Q: What does ML-r2SCAN+U+rVV10 give for Rb₂HgMnCl₆ (Fm3̄m, #225)?
A: The largest spin magnetic moment in an atom-centered sphere is 4.46 Bohr magnetons.

Task: estimate the ML-r2SCAN+rVV10 result for Gd14Ag2Ru3I24Br6 (P-31c).
Answer: largest spin magnetic moment in an atom-centered sphere 7.08 Bohr magnetons